# Values estimated by a neural network for known or invented materials (not calculations)

When TaNiIn (Imma, orthorhombic) is calculated with ML-r²SCAN, the absolute DOS spin polarization at EF is 2.9 %.